Ag2BaGeS4 (space group Pna21, #33) / ML-r2SCAN shifted to the HSE06 gap / optical anisotropy Δn (589 nm) 0.083
Sr6Au2N3Cl (space group P-3m1, #164) / ML-r2SCAN shifted to the HSE06 gap / optical anisotropy Δn (589 nm) 0.233
Ga2TeSe4 (space group I4/m, #87) / ML-r2SCAN+rVV10 shifted to the HSE06 gap / optical anisotropy Δn (589 nm) 0.94
Na3Sc3ZrS8 (space group R-3m, #166) / ML-r2SCAN shifted to the HSE06 gap / optical anisotropy Δn (589 nm) 0.33